# ML estimates

Q: What does ML-r2SCAN meta-GGA give for a dilute Si impurity in body-centered tetragonal In?
A: The heat of solution from its element is 1.24 eV.

Task: estimate the ML-r2SCAN meta-GGA result for Ru2Si/InGaAs2(001).
Answer: interface energy 1.12 J/m²

Task: estimate the ML-r2SCAN meta-GGA result for TaPd3 on GaN(000-1).
Answer: interface energy 1.52 J/m²

Q: What does ML-r2SCAN, quasi-harmonic to first order give for HfTeO5 (space group P-1, triclinic)?
A: The mean linear thermal expansion at 300 K by r2SCAN is 4.3 10⁻⁶/K.

Task: estimate the ML-r2SCAN+rVV10 result for the P-4m2 CdZnTe2(001) [zincblende (100)]/Fm-3m NaBr(100) interface (remark: this method failed a lab check).
Answer: work of separation 0.32 J/m²

Task: estimate the ML-r2SCAN meta-GGA result for FeRuY2B2N2 (space group P-4m2, tetragonal).
Answer: estimated band gap 0.00 eV

Q: What does ML-r2SCAN meta-GGA give for the AuGa–a-ZrO2 interface (remark: a learned potential made the glass)?
A: The unrelaxed work of separation is 1.00 J/m².

Q: What does ML-r2SCAN meta-GGA give for Rh5InSe8 (space group Pmmn, orthorhombic)?
A: The plasma frequency is 1.16 eV.